Values estimated by a neural network for possibly hypothetical materials.

With ML-DFT (r2SCAN), we obtain for BiSF [P4/nmm] a hole mass of 0.7 m_e.

With ML-DFT (r2SCAN), we obtain for ThBrF₃ [Pnma] a hole mass of 1.9 m_e.

Calculations on FeB₄O₄·4H₂O [C2/c] with ML-r2SCAN+U+rVV10 yield a hole mass of 25 m_e.

Calculations on Li₂BaP₂ [I4/mmm] with ML-DFT (r2SCAN) yield a hole mass of 0.6 m_e.